Machine-learning estimates, not calculations

formula & symmetry & case & method & remark & result \\
\hline
C & - & mobile interstitial Sb [+1], diamond-cubic & ML-estimated HSE06 & - & energy barrier for diffusion (excluding formation) 5.82 eV \\
wurtzite AlN & - & As on N's site next to Sn on Al's site & ML-predicted HSE06 & - & binding energy at E_F = the valence band's top -1.23 eV \\
β-Ga2O3 & - & Zn_Ga substitutional defect adjacent to the As-on-Ga substitution & surrogate HSE06 & shallow levels aren't counted & energy of the +2/+1 transition above the valence band top 0.32 eV \\
zinc-blende AlAs & - & Sr on Al's site next to interstitial Ni & surrogate HSE06 & - & binding energy (positive if they attract) (Sr_Al(0) + Ni_i(+1) → Sr_Al–Ni_i(+1)) 0.87 eV \\
β-Si3N4 & P63/m & Si_N-Te_N pair & ML-predicted HSE06 & - & binding energy in the neutral charge state 3.17 eV \\
m-HfO2 & - & substitutional La on the Hf site as a nearest neighbour of the F_i defect & surrogate HSE06 & - & defect-pair binding energy for La_Hf(0) + F_i(0) → La_Hf–F_i(0) 1.79 eV \\
tetragonal SrTiO3 & I4/mcm & N_O-Cl_i pair & ML-estimated HSE06 & - & binding energy (attraction positive) for N_O(+5) + Cl_i(+1) → N_O–Cl_i(+6) 0.46 eV \\
CaF2 & Fm-3m & Ge_Ca with a neighbouring V_Ca [0], fluorite-type & surrogate r2SCAN & - & migration energy 1.97 eV \\
InGaZnO4 & P2/m & V_O vacancy beside substitutional Mn on the Ga sublattice, an ordered alloy & surrogate HSE06 & - & fixed-charge binding energy for Mn_Ga(0) + v_O(+2) → Mn_Ga–v_O(+2) 0.16 eV \\
Hf0.5Zr0.5O2 in hafnia's polar orthorhombic form, with Hf and Zr in alternate (001) planes & - & In on Hf's site next to P on O's site & estimated HSE06 & - & binding energy (positive if they attract) (Fermi level at mid-gap) 0.27 eV \\
zinc-blende InP & - & one Zn atom in place of a host In atom as a nearest neighbour of Ti substituting for In & ML-estimated HSE06 & - & association energy for Ti_In(0) + Zn_In(-1) → Ti_In–Zn_In(-1) 0.01 eV \\
quartz-type GeO2 & - & Mg on Ge's site next to interstitial Cl & ML-HSE06 & - & binding energy associated with Mg_Ge(-2) + Cl_i(-1) → Mg_Ge–Cl_i(-3) -0.31 eV \\
bixbyite In2O3 & Ia-3 & Be on In's site next to C on O's site & ML-predicted HSE06 & - & fixed-charge binding energy (q = +3) 3.05 eV \\
zinc-blende GaP & F-43m & chlorine atom occupying a phosphorus site next to a cobalt atom at an interstitial site & ML-HSE06 & shallow levels aren't counted & +1/0 level below the conduction band minimum 0.45 eV \\
3C-SiC & - & Bi-on-Si substitution and Mg occupying one C site on neighbouring sites & surrogate HSE06 & shallow levels aren't counted & energy of the +1/0 transition below the conduction band bottom 1.22 eV \\
rutile TiO2 & - & Mn at an interstitial site as a nearest neighbour of one Mg atom in place of a host Ti atom & surrogate HSE06 & - & association energy for Mg_Ti(-2) + Mn_i(+1) → Mg_Ti–Mn_i(-1) 0.37 eV \\